Rough figures, taken from calculations and perturbed at random

θ-Al2O3 in C2/m, N on O's site next to Si on Al's site; approximate HSE06 hybrid DFT; (1+/0) CTL above the VBM 1.49 eV
quartz (O2Si) in No. 154, C_{O}-As_{Si} pair; approximate HSE06 hybrid DFT (remark: As_Si–C_O(-3) has rearranged away from the named sites; the host may rearrange around As_Si–C_O(-3); As_Si–C_O(-3) may not be converged; As_Si–C_O can rearrange into a lower defect); (1-/3-) CTL above the VBM 6.83 eV
m-HfO2, W_{Hf}-S_{O} pair; approximate HSE06 hybrid DFT (remark: a level of S_O–W_Hf may be missing); binding energy E_b for neutral pair from neutral constituents (positive means attraction) 0.3 eV
gallium nitride (GaN), H_{i}-Ca_{Ga} pair; approximate HSE06 hybrid DFT; binding energy E_b for Fermi level at the conduction band minimum (positive means attraction) 1.16 eV
ordered Hf0.5Zr0.5O2 in No. 7, N_{O}-F_{O} pair, ordered arrangement of the alloy atoms; approximate HSE06 hybrid DFT; binding energy E_b for F_{O}^{•} + N_{O}^{•••} ⇌ (F_{O}–N_{O})^{••••} (positive means attraction) -0.45 eV
wurtzite AlN in P63mc, Li on Al's site next to S on N's site; approximate HSE06 hybrid DFT; binding energy E_b for Fermi level at the valence band maximum (positive means attraction) 0.86 eV